Q: What does ML-r2SCAN give for rubidium fluorosulfite(001) [#11] (from the bulk band edges)?
A: The VBM depth below vacuum is 6.44 eV.